Tl2PbMnBr6 (R-3) | ML-r²SCAN+U+rVV10 | electron density of states mass: 1.05 m_e
triclinic Sb$_{13}$H$_{8}$Cl$_{4}$N$_{2}$ (P$\bar{1}$) | ML-r²SCAN+rVV10 | electron density of states mass: 1.20 m_e
hexagonal Na$_{2}$CaPuO$_{4}$ (P$\bar{6}$2c) | ML-r2SCAN meta-GGA | electron density of states mass: 10.4 m_e
K9LiMg7H48Ir8 (P3m1) | ML-r2SCAN meta-GGA | electron density of states mass: 1.91 m_e
monoclinic Tl$_{2}$NpO$_{2}$Cl$_{4}$ (C2/m) | ML-r²SCAN+rVV10 | electron density of states mass: 9.8 m_e
orthorhombic BaMgS$_{2}$ (Pnma) | ML-r²SCAN+rVV10 | electron density of states mass: 0.56 m_e
monoclinic NaMgSiO$_{3}$(OH) (P2$_{1}$) | ML-r2SCAN meta-GGA | electron density of states mass: 0.48 m_e
triclinic Ba$_{2}$SrTc$_{3}$I$_{3}$O$_{12}$ (P$\bar{1}$) | ML-r²SCAN+rVV10 | electron density of states mass: 6.5 m_e
monoclinic Li$_{2}$PbBr$_{6}$ (P2$_{1}$/c) | ML-r²SCAN+rVV10 | electron density of states mass: 0.78 m_e
tetragonal Rb$_{2}$NpS$_{2}$Cl$_{2}$ (I4/mmm) | ML-r²SCAN+rVV10 | electron density of states mass: 6.5 m_e
C4H7N3O5Si (C2/c) | ML-r²SCAN+rVV10 | electron density of states mass: 8.3 m_e
monoclinic SrFeVF$_{6}$ (C2) | ML-r²SCAN+U | electron density of states mass: 15.7 m_e
tetragonal Cs$_{2}$VBr$_{2}$Cl$_{4}$ (I4/mmm) | ML-r²SCAN+U+rVV10 | electron density of states mass: 3.2 m_e
orthorhombic Li$_{6}$Sc$_{2}$TaVO$_{12}$ (Cmmm) | ML-r2SCAN meta-GGA | electron density of states mass: 6.7 m_e
cubic (AsH$_{4}$)$_{2}$RbGaF$_{6}$ (Fm$\bar{3}$m) | ML-r2SCAN meta-GGA | electron density of states mass: 0.74 m_e
triclinic Ba$_{7}$H$_{13}$ClOPdSe (P$\bar{1}$) | ML-r²SCAN+rVV10 | electron density of states mass: 4.0 m_e
triclinic LaS$_{2}$F (P$\bar{1}$) | ML-r2SCAN meta-GGA | electron density of states mass: 2.07 m_e
Sr2SbF (Pmmn) | ML-r2SCAN meta-GGA | electron density of states mass: 0.60 m_e
triclinic Rb$_{2}$KHgF$_{6}$ (P$\bar{1}$) | ML-r2SCAN meta-GGA | electron density of states mass: 10.5 m_e
triclinic C$_{26}$H$_{16}$B$_{8}$Ge$_{2}$ (P$\bar{1}$) | ML-r²SCAN+rVV10 | electron density of states mass: 4.1 m_e
orthorhombic MgZnS$_{2}$ (Pmn2$_{1}$) | ML-r²SCAN+rVV10 | electron density of states mass: 0.245 m_e
Rb2KMoF6 (Fm-3m) | ML-r²SCAN+U | electron density of states mass: 0.44 m_e
trigonal Li$_{2}$Ni$_{3}$PtSe$_{6}$ (P3) | ML-r²SCAN+rVV10 | electron density of states mass: 1.92 m_e
monoclinic Ni$_{2}$MnSbO$_{6}$ (P2$_{1}$/m) | ML-r²SCAN+U | electron density of states mass: 3.4 m_e